Estimated by a model fitted to DFT

crystal; space group; case; functional; remark; result
tetragonal rutile SnO2; -; one Zn atom in place of a host Sn atom next to F at an interstitial site; ML-predicted HSE06; -; energy gain upon Zn_Sn(0) + F_i(0) → Zn_Sn–F_i(0) 0.91 eV
zinc-blende GaAs; F-43m; nearest-neighbour pair of Mg on the Ga sublattice and the Sr-on-Ga substitution; ML-estimated HSE06; -; complex binding energy with E_F at the valence band's top 0.38 eV
3C-SiC; F-43m; complex of a Sn_Si substitution and Zn substituting for Si; surrogate HSE06; -; binding energy (positive if they attract) (between neutral defects) 0 eV
β-Ga2O3; C2/m; nearest-neighbour configuration of the Cl_i defect and interstitial Na; ML-HSE06; -; complex binding energy for total charge +1 0.27 eV
bixbyite In2O3; Ia-3; C_O-K_i pair; ML-predicted HSE06; -; binding energy (attraction positive) for C_O(+6) + K_i(+1) → C_O–K_i(+7) -1.76 eV
hexagonal La2O3; -; N_O-F_i pair; surrogate HSE06; -; binding energy (positive if they attract) (N_O(+2) + F_i(-1) → N_O–F_i(+1)) 1.01 eV
polar orthorhombic HfO2; -; one Fe atom in an interstitial position and Ca substituting for Hf on neighbouring sites; ML-predicted HSE06; -; binding energy evaluated at the conduction band's bottom -0.16 eV
Al2O3; -; diffusing Fe interstitials with charge 0, corundum; ML-estimated r2SCAN; -; long-range migration barrier 2.18 eV
bixbyite Y2O3; -; interstitially diffusing Nb in charge state +2; surrogate HSE06; -; migration barrier 2.28 eV
Hf0.5Zr0.5O2 in hafnia's polar orthorhombic form, with Hf and Zr in alternate (001) planes; -; Sb_Zr-H_i pair; surrogate HSE06; -; binding energy (positive if they attract) (Sb_Zr(0) + H_i(-1) → Sb_Zr–H_i(-1)) 0.52 eV
AlAs; -; As-site Ga with an adjacent As vacancy carrying total charge +3, zinc-blende; ML-estimated r2SCAN; -; migration energy 2.4 eV
zircon (ZrSiO4); -; nearest-neighbor pair of Ge substituting for Zr and Ge on the Zr site; ML-HSE06; -; binding energy of the neutral pair 0.12 eV
zinc-blende CdTe; -; S on interstitial sites carrying total charge 0; ML-predicted HSE06; -; migration enthalpy 0.68 eV
ZB InP; -; Mo occupying one In site immediately neighbouring the Nb-on-In substitution; estimated HSE06; shallow levels aren't counted; +2/+1 level, VBM-referenced 0.7 eV
low quartz (SiO2); -; F at an O site beside a Ca atom occupying a Si site; surrogate HSE06; -; complex binding energy with E_F at mid-gap 4.2 eV
InGaZnO4; P2/m; substitutional Sr on the Ga sublattice beside substitutional Ba on the Ga sublattice, an ordered alloy; ML-estimated HSE06; -; binding energy with the Fermi level at the conduction band's bottom -0.04 eV
monoclinic ZrO2; -; nearest-neighbour configuration of the Mn_i defect and the In-on-Zr substitution; surrogate HSE06; shallow levels aren't counted; 0/-1 level, VBM-referenced 3.73 eV
zinc-blende ZnTe; -; C_Te-C_Te pair; surrogate HSE06; -; energy lowering upon pairing, C_Te(-2) + C_Te(-2) → C_Te–C_Te(-4) -1.1 eV
diamond cubic Si; -; aluminum substituting for silicon beside silver at a silicon site; estimated HSE06; -; binding energy (positive if they attract) (Ag_Si(+1) + Al_Si(-1) → Ag_Si–Al_Si(0)) 1.21 eV
zircon-type HfSiO4; -; Mo substituting for Hf next to interstitial C; estimated HSE06; -; binding energy (attraction positive) for Mo_Hf(+2) + C_i(+4) → Mo_Hf–C_i(+6) -2.66 eV
zincite (ZnO); -; Al on Zn's site next to interstitial Zn; ML-estimated HSE06; -; energy gain upon Al_Zn(+1) + Zn_i(+2) → Al_Zn–Zn_i(+3) -1.08 eV
Cu2O; Pn-3m; F_O substitutional defect next to the Cl-on-O substitution; ML-estimated HSE06; -; binding energy (positive if they attract) (Cl_O(+1) + F_O(+1) → Cl_O–F_O(+2)) -0.39 eV
tetragonal SrTiO₃; I4/mcm; Fe incorporated on the Ti sublattice neighboring vanadium at an interstitial site; ML-HSE06; shallow levels aren't counted; transition level below conduction band (+4/+3) 2.87 eV
rock-salt MgO; -; Sc_Mg substitution beside a Be_Mg substitution; surrogate HSE06; shallow levels aren't counted; +1/0 level below the conduction band minimum 0.72 eV
diamond; -; As interstitial [-1]; ML-r2SCAN; -; long-range migration barrier 5 eV
wurtzite GaN; -; F occupying one N site directly beside a single N vacancy; ML-HSE06; shallow levels aren't counted; transition level above valence band (+3/+1) 1.97 eV
cubic BN; -; interstitial K next to the Mg_B substitutional defect; surrogate HSE06; -; complex binding energy for total charge 0 1.2 eV
YOF; -; Nb_Y–V_Y pair [-2], rhombohedral; ML-estimated r2SCAN; -; hopping barrier for long-range diffusion 3.3 eV
zinc-blende GaSb; -; Li on the Ga site beside Ca in place of one Ga atom; ML-predicted HSE06; shallow levels aren't counted; -1/-2 transition level relative to the CBM (downward) 0.6 eV
ZnSe; -; Co in interstitial configuration [+2], zinc-blende; estimated r2SCAN; -; migration energy 0.5 eV
cubic BAs; F-43m; Ta on B's site next to interstitial F; ML-estimated HSE06; -; complex binding energy, Ta_B(+1) + F_i(-1) → Ta_B–F_i(0) 1.13 eV
LaAlO3; -; interstitial As atoms carrying total charge -1, rhombohedral; surrogate r2SCAN; -; hopping barrier for long-range diffusion 0.96 eV